These calculated values have been blurred a little, so none is exact.

Approximate r2SCAN+rVV10 with HSE06 band edges predicts the electron barrier from Ba₂ZnO₃ into LaYO₃ for a LaYO₃ (100) [Pnma]/Ba₂ZnO₃ (001) [C2/c] stack to be 2.33 eV.
For reference, the approximate r2SCAN (VASP, relaxed) E_seg relative to the bulk for P substituting for Ge in plane 3 (site 1, 4 Ge neighbors) at the a-Ni₀.₅₀Ge₀.₅₀/Ge interface, sample 3 is about -0.26 eV.
At the approximate DFT-r2SCAN level, the migration barrier height along [0 0 1] for Be migration by the vacancy mechanism in Ga2O3 (C2/m, β-phase, on Ga's site, paired with a vacancy of Ga, charge -4) (remark: The guest and the vacancy have formal charges of one sign, so they may repel, and be kept together only by the definition) is 1.68 eV.
Turning to substitutional C on the O site neighboring substitutional Ge on the Si site in quartz (silica) (P3₂21, No. 154) (remark: C_O–Ge_Si can rearrange into a lower defect), the approximate DFT-HSE06 binding energy E_b for (C(O)-Ge(Si))⁰ from C(O)⁰ + Ge(Si)⁰ (energy cost of separating the pair) amounts to about 0.1 eV.
For the Al₀.₈₁₂₅Ga₀.₁₈₇₅As₀.₆₈₇₅P₀.₃₁₂₅/GaAs₀.₈₁₂₅P₀.₁₈₇₅ interface on a (001) GaAs substrate, we find the approximate HSE06 + SOC electron barrier from Al₀.₈₁₂₅Ga₀.₁₈₇₅As₀.₆₈₇₅P₀.₃₁₂₅ into GaAs₀.₈₁₂₅P₀.₁₈₇₅ to be 0.17 eV.
Approximate r2SCAN+rVV10 with HSE06 band edges predicts the electron barrier from ZrS₂ into PtSTe for the PtSTe/ZrS₂ vdW heterojunction (remark: unreliable, as it has next to no gap) to be 0.81 eV.
Q: What is the approximate DFT-HSE06 binding energy E_b for neutral defects (energy cost of separating the pair) for As on the Ga site neighboring substitutional O on the As site in ZB gallium arsenide? A: about 1.4 eV.
Entry for substitutional B on the Ga site neighboring substitutional Sn on the Ga site in zinc-blende gallium arsenide: approximate DFT-HSE06 binding energy E_b for neutral defects (energy cost of separating the pair) = about -0.17 eV.
Going by approximate r2SCAN+rVV10 with HSE06 band edges, the hole barrier from As₂Te₃ into AlP for an As₂Te₃ (001) [C2/m]/AlP (100) [F-43m] stack should be about 0.64 eV.
Using approximate r2SCAN+rVV10 with HSE06 band edges, we find that the hole barrier from WSeS into HfSeS for the HfSeS/WSeS vdW heterojunction (remark: this method failed a lab check: barrier for holes) is about -0.1 eV.
If you need the electron barrier from Bi₂Se₃ into MgAl₂Se₄ for the MgAl₂Se₄/Bi₂Se₃ vdW heterojunction (remark: unreliable, as it has next to no gap), approximate r2SCAN+rVV10 with HSE06 band edges gives 1.90 eV.
With the approximate r2SCAN+rVV10 with HSE06 band edges functional, the hole barrier from WTeS into SnS₂ for SnS2 on WTeS (remark: this method failed a lab check: barrier for holes) works out to about 1.5 eV.
As for B substituting for Si in plane 5 (site 2, 4 Si neighbors) at the a-Ti₀.₅₀Si₀.₅₀/Si interface, sample 10, the E_seg relative to the bulk with approximate r2SCAN (VASP, unrelaxed, k points: 4) comes out at about -0.25 eV.
The work of separation W_sep for Bi(0001) on TiN(110) (rock salt structure), according to approximate r2SCAN+rVV10, is 1.6 J m⁻².
We consider substitutional As on the N site neighboring substitutional Cd on the Ga site in wurtzite gallium nitride (remark: As_N–Cd_Ga can rearrange into a lower defect), for which the approximate DFT-HSE06 binding energy E_b for neutral defects (energy cost of separating the pair) is about 0.59 eV.
